formula; space group; system; theory; remark; result
La₂(CN₂)₃; R3̄c; europium atom occupying a lanthanum lattice site; ML-r²SCAN with HSE06 band edges; further charges may be stable; (-/0) defect level above the top of the valence band 2.73 eV
bilayer NaW2O2Re6; -; -; ML-r²SCAN+rVV10; this method failed a lab check; interlayer separation energy 0.443 J m-2
Ti3Ga on amorphous Al2O3; -; -; ML-r2SCAN; a learned potential made the glass; work per unit area to separate the interface without relaxation 2.59 J m-2
CsBaSc₃Te₃Se₄; Pmma; -; ML-r²SCAN+rVV10; -; plasma energy ħω_p 2.77 eV
KTa₀.₅Nb₀.₅O₃/KNbO₃ heterojunction, (001) orientation, at the in-plane lattice constant of Y₀.₅Bi₀.₅Al₀.₂₅Sc₀.₇₅O₃; -; -; an ML model of a dielectric-dependent hybrid+SOC; this method failed a lab check; VBM of KTa₀.₅Nb₀.₅O₃ relative to KNbO₃ -0.08 eV
CsCoCrF₆; P3̄1c; -; ML-HSE06; -; predicted E_gap 4.92 eV
Fe₂MnAl; Fm3̄m; -; ML-r2SCAN; -; plasma energy ħω_p 2.57 eV
In₃Ga₈AsP₁₂; P1; -; ML-r2SCAN; -; high-frequency dielectric constant ε_∞ (r2SCAN) 10.8